Machine-learning estimates, not calculations

Task: estimate the estimated r2SCAN+rVV10 result for C2/m TaSb2(20-1) on P63/mmc Sr(0001).
Answer: work of separation (WoS) 1.8 J/m2

Q: What does estimated r2SCAN+rVV10 give for R-3c Ni3C(01-12) on P6/mmm YSi2(11-20)?
A: The work of separation (WoS) is 3.7 J/m2.

Q: What does estimated r2SCAN+rVV10 give for I4/mmm NbGa3(101) on Fm-3m Th(111)?
A: The work of separation (WoS) is 3 J/m2.

Q: What does estimated r2SCAN+rVV10 give for orthorhombic Nb3B4 (001) grown on CsCl-type TiRe (100)?
A: The work of separation (WoS) is 5.4 J/m2.

Q: What does estimated r2SCAN+rVV10 give for rhombohedral Bi2Te3 (0001) grown on rhombohedral Al4C3 (0001)?
A: The work of separation (WoS) is 0.4 J/m2.

Q: What does estimated r2SCAN+rVV10 give for cubic BaNbO3 (110) grown on orthorhombic LaYO3 (100) (remark: this method failed a lab check: work of separation)?
A: The work of separation (WoS) is 2.7 J/m2.

Task: estimate the estimated r2SCAN+rVV10 result for Fd-3m LiZn(100) on Fm-3m TiN(100).
Answer: work of separation (WoS) 2 J/m2

Task: estimate the estimated r2SCAN+rVV10 result for body-centered cubic Li (100) grown on hexagonal BaAgSb (10-10) (remark: this method failed a lab check: work of separation).
Answer: work of separation (WoS) 0.8 J/m2

Q: What does estimated r2SCAN+rVV10 give for C49 ZrSi2 (010) grown on tetragonal Nb5Te4 (110)?
A: The work of separation (WoS) is 1.9 J/m2.

Q: What does estimated r2SCAN+rVV10 give for cubic SnTe (110) grown on rhombohedral RbTbS2 (10-14)?
A: The work of separation (WoS) is 0.4 J/m2.

Task: estimate the estimated r2SCAN+rVV10 result for hexagonal CaIn2P2 (0001) grown on cubic AlP (110).
Answer: work of separation (WoS) 1.4 J/m2

Q: What does estimated r2SCAN+rVV10 give for orthorhombic BiNbO4 (010) grown on α-CaF2 (110)?
A: The work of separation (WoS) is 0.6 J/m2.